Machine-learning estimates, not calculations

## monoclinic HfO2 in P21/c, In on Hf's site next to interstitial vanadium (V, which isn't a vacancy)
surrogate HSE results
remark: shallow levels aren't counted
double acceptor level (1−/2−) above E_v: 5.06 eV